Rough figures, taken from calculations and perturbed at random

Compound; Symmetry; Case; Theory; Remark; Result
β-Si3N4; -; phosphorus at the silicon position complexed with an interstitial oxygen atom; approximate DFT-HSE06; the host may rearrange around O_i(-2); pairing energy (EF at midgap, positive if bound) 1.81 eV
wurtzite AlN; -; carbon at the nitrogen position complexed with oxygen at the nitrogen position; approximate DFT-HSE06; -; pairing energy (EF at the CBM, positive if bound) -0.03 eV
rhombohedral perovskite AlLaO3; -; silicon at the aluminum position complexed with strontium at the lanthanum position; approximate DFT-HSE06; -; pairing energy ((Si_Al–Sr_La)^{0} from Si_Al^{1+} + Sr_La^{1-}, positive if bound) 0.34 eV
rock-salt MgO; -; oxygen-site vacancy complexed with an oxygen-site vacancy; approximate DFT-HSE06; -; transition level (4+/3+) above Ev 1.81 eV
diamond cubic Si; -; substitutional aluminum dopant complexed with a substitutional sulfur dopant; approximate DFT-HSE06; at or just beyond a band edge in HSE06; acceptor level (0/1-) above Ev 1.25 eV
monoclinic HfO2; P2_1/c; carbon at the oxygen position complexed with strontium at the hafnium position; approximate DFT-HSE06; C_O–Sr_Hf(+4) may not be converged; transition level (4+/2+) below Ec 2.89 eV
alpha-Al2O3; R-3c; Mg on Al's site next to a vacancy of O; approximate DFT-HSE06; -; pairing energy ((Mg_Al–V_O)^{1+} from Mg_Al^{1-} + V_O^{2+}, positive if bound) 1.32 eV
monoclinic ZrO2; P2_1/c; lanthanum at the zirconium position complexed with silicon at the zirconium position; approximate DFT-HSE06; the host may rearrange around La_Zr–Si_Zr(+1); pairing energy ((La_Zr–Si_Zr)^{1+} from La_Zr^{0} + Si_Zr^{1+}, positive if bound) 1.02 eV
wurtzite GaN; -; lithium at the gallium position complexed with sulfur at the nitrogen position; approximate DFT-HSE06; -; pairing energy ((Li_Ga–S_N)^{1+} from Li_Ga^{0} + S_N^{1+}, positive if bound) 0.98 eV
ZB GaAs; -; magnesium at the gallium position complexed with oxygen at the arsenic position; approximate DFT-HSE06; -; pairing energy ((Mg_Ga–O_As)^{0} from Mg_Ga^{1-} + O_As^{1+}, positive if bound) 1.09 eV
monoclinic Ga2O3; -; fluorine at the oxygen position complexed with hafnium at the gallium position; approximate DFT-HSE06; -; pairing energy (neutral defects, positive if bound) -0.37 eV
wurtzite ZnO; P6_3mc; silver at the zinc position complexed with gallium at the zinc position; approximate DFT-HSE06; -; pairing energy ((Ag_Zn–Ga_Zn)^{0} from Ag_Zn^{1-} + Ga_Zn^{1+}, positive if bound) 0.09 eV
BN; F-43m; carbon at the nitrogen position complexed with a nitrogen-site vacancy; approximate DFT-HSE06; "C_N–v_N can rearrange into a lower defect; v_N can rearrange into a lower defect"; pairing energy (neutral defects, positive if bound) 4.78 eV
4H-SiC; -; arsenic at the silicon position complexed with oxygen at the carbon position; approximate DFT-HSE06; -; triple donor level (3+/2+) below Ec 3.09 eV
InGaZnO4; P2/m; N on O's site next to a vacancy of In, an ordered alloy; approximate DFT-HSE06; "N_O–v_In(+2) may not be converged; the host may rearrange around N_O(+2); the host may rearrange around v_In(0)"; pairing energy ((N_O–V_In)^{2+} from N_O^{2+} + V_In^{0}, positive if bound) 5.65 eV
alpha-quartz SiO2; -; boron at the silicon position complexed with magnesium at the silicon position; approximate DFT-HSE06; B_Si–Mg_Si(-3) may not be converged; triple acceptor level (2-/3-) above Ev 5.25 eV
rutile TiO2; -; indium–vacancy pair moving on the titanium sublattice, -5 charge state; approximate DFT-r2SCAN; The guest and the vacancy have formal charges of one sign, so they may repel, and be kept together only by the definition; migration barrier for 3D diffusion 1.81 eV
zinc-blende GaP; F-43m; O on P's site next to a vacancy of P; approximate DFT-HSE06; "the host may rearrange around O_P–v_P(0); O_P–v_P can rearrange into a lower defect; v_P can rearrange into a lower defect"; pairing energy ((O_P–V_P)^{0} from O_P^{1+} + V_P^{1-}, positive if bound) 1.11 eV
cubic Y2O3; Ia-3; Zr on Y's site next to Zr on Y's site; approximate DFT-HSE06; -; pairing energy ((Zr_Y–Zr_Y)^{1-} from Zr_Y^{1-} + Zr_Y^{0}, positive if bound) 0.31 eV
HfZrO4; Pc; F on O's site next to interstitial O, an ordered alloy; approximate DFT-HSE06; the host may rearrange around F_O–O_i(0); pairing energy (neutral defects, positive if bound) 2.81 eV
Si2N2O; Cmc21; N vacancy; approximate DFT-HSE06; "v_N(0) can rearrange into a lower defect; v_N can rearrange into a lower defect"; donor level (1+/0) above Ev 2.37 eV
molybdenite (MoS2); P6_3/mmc; molybdenum-site vacancy; approximate DFT-HSE06; v_Mo(-3) may not be converged; triple acceptor level (2-/3-) above Ev 1.4 eV
alpha-Ge; -; substitutional bismuth dopant complexed with a substitutional tin dopant; approximate DFT-HSE06; -; pairing energy (neutral defects, positive if bound) 0.17 eV
argutite (GeO2); -; fluorine at the oxygen position complexed with an interstitial hydrogen atom; approximate DFT-HSE06; -; pairing energy (neutral defects, positive if bound) 0.05 eV
tetragonal SnO; -; sodium at the tin position complexed with a tin-site vacancy; approximate DFT-HSE06; -; pairing energy (neutral defects, positive if bound) 0.6 eV